Machine-learning estimates, not calculations

GaN, zinc substituting for gallium adjacent to potassium substituting for gallium | ML-estimated HSE06 (remark: shallow levels aren't counted) | double acceptor level (2−/−) above E$_{v}$: 1.54 eV
3C-SiC in F$\bar{4}$3m, vanadium substituting for carbon adjacent to iodine substituting for silicon | ML-estimated HSE06 (remark: shallow levels aren't counted) | transition level (3+/4+) above E$_{v}$: 0.26 eV
MgO, v$_{O}$-mediated Te$_{O}$ diffusion, neutral charge state | ML-estimated r2SCAN | migration barrier: 4.76 eV
monoclinic ZnGaInO$_{4}$ in P2/m, lanthanum substituting for indium adjacent to a gallium-on-zinc antisite, ordered alloy structure | estimated HSE06 | pair binding energy (> 0 is attractive) for E$_{F}$ = E$_{v}$ + E$_{g}$/2: 0.05 eV
monoclinic ordered Hf$_{0.5}$Zr$_{0.5}$O$_{2}$ in Pc, fluorine substituting for oxygen adjacent to arsenic substituting for zirconium, ordered alloy structure | ML-predicted HSE06 (remark: shallow levels aren't counted) | transition level (0/2+) above E$_{v}$: 3.24 eV
Ge, substitutional tellurium atom adjacent to a substitutional magnesium atom | surrogate HSE06 | pair binding energy (> 0 is attractive) for Mg$_{Ge}$[2−] + Te$_{Ge}$[2+] → (Mg$_{Ge}$–Te$_{Ge}$)[0]: 1.54 eV
zinc-blende GaAs in F-43m, C on Ga's site next to W on Ga's site | ML-predicted HSE06 | pair binding energy (> 0 is attractive) for C$_{Ga}$[+] + W$_{Ga}$[0] → (C$_{Ga}$–W$_{Ga}$)[+]: 0.33 eV
beta-Ga$_{2}$O$_{3}$, germanium substituting for gallium adjacent to carbon substituting for oxygen | ML-predicted HSE06 (remark: shallow levels aren't counted) | donor level (0/+) above E$_{v}$: 3.14 eV
corundum Al$_{2}$O$_{3}$ in R$\bar{3}$c, P$_{i}$ migration, 3+ charge state | ML-predicted r2SCAN | migration barrier: 2.79 eV
Si3N4 in P63/m, Zn migration by the interstitial mechanism, β-phase, charge +1 | ML-estimated r2SCAN | migration barrier: 0.12 eV
ZnO, Mo$_{i}$ migration, neutral charge state | estimated r2SCAN | migration barrier: 1.29 eV
cubic BN, tungsten substituting for boron adjacent to sulfur substituting for nitrogen | ML-HSE06 | pair binding energy (> 0 is attractive) for S$_{N}$[+] + W$_{B}$[+] → (S$_{N}$–W$_{B}$)[2+]: -0.76 eV
wurtzite BeO in P6$_{3}$mc, N$_{i}$ migration, 1+ charge state | ML-r2SCAN | migration barrier: 2.27 eV
2H-MoS$_{2}$, missing molybdenum atom adjacent to silicon substituting for molybdenum | ML-HSE06 (remark: shallow levels aren't counted) | triple acceptor level (3−/2−) above E$_{v}$: 1.25 eV
zinc blende Si$_{0.5}$Ge$_{0.5}$, zirconium substituting for silicon adjacent to indium substituting for silicon, ordered alloy structure | estimated HSE06 | pair binding energy (> 0 is attractive) for In$_{Si}$[−] + Zr$_{Si}$[0] → (In$_{Si}$–Zr$_{Si}$)[−]: -0.04 eV
rutile TiO$_{2}$ in P4$_{2}$/mnm, interstitial beryllium atom adjacent to barium substituting for titanium | ML-HSE06 | pair binding energy (> 0 is attractive) for Ba$_{Ti}$[+] + Be$_{i}$[2+] → (Ba$_{Ti}$–Be$_{i}$)[3+]: 0.05 eV
rhombohedral perovskite AlLaO$_{3}$, rhenium substituting for aluminum adjacent to sodium substituting for lanthanum | surrogate HSE06 (remark: shallow levels aren't counted) | donor level (0/+) above E$_{v}$: 2.61 eV
alpha-quartz SiO2 in P3221, Be on Si's site next to Zr on Si's site | ML-predicted HSE06 (remark: shallow levels aren't counted) | acceptor level (−/0) above E$_{v}$: 2.66 eV
Nb, v$_{Nb}$-mediated In$_{Nb}$ diffusion | ML-estimated r2SCAN | migration barrier: 1.06 eV
Si, interstitial manganese atom adjacent to a substitutional vanadium atom | ML-predicted HSE06 | pair binding energy (> 0 is attractive) for p-type limit, E$_{F}$ = E$_{v}$: 0.22 eV
AlN, rhenium substituting for aluminum adjacent to hafnium substituting for aluminum | surrogate HSE06 (remark: shallow levels aren't counted) | triple donor level (2+/3+) above E$_{v}$: 1.53 eV
monoclinic ZrO$_{2}$, titanium substituting for zirconium adjacent to titanium substituting for zirconium | ML-estimated HSE06 | pair binding energy (> 0 is attractive) for Ti$_{Zr}$[+] + Ti$_{Zr}$[+] → (Ti$_{Zr}$–Ti$_{Zr}$)[2+]: 0.03 eV
bixbyite Y$_{2}$O$_{3}$ in Ia$\bar{3}$, Hf$_{i}$ migration, 4+ charge state | ML-estimated r2SCAN | migration barrier: 2 eV
GaSb, missing antimony atom adjacent to magnesium substituting for gallium | ML-predicted HSE06 (remark: shallow levels aren't counted) | transition level (2−/0) above E$_{v}$: 0.56 eV